compound & space group & case & theory & lattice thermal conductivity κ_pure of isotopically pure material [W m⁻¹ K⁻¹] \\
\hline
trigonal BaSrBeWO₆ & P-3m1, no. 164 & at a temperature of 300 K & ML-r2SCAN+U & 2.44 \\
triclinic Y₃AsTe₃ & P-1, no. 2 & at a temperature of 300 K & ML-r2SCAN+rVV10 & 3.13 \\